Machine-learning estimates, not calculations

Formula; Theory; Ideal work of separation (W_sep) [J m⁻²]
cubic ZrN(100)/cubic PtSn₂(110); ML-estimated r2SCAN+rVV10; 1.58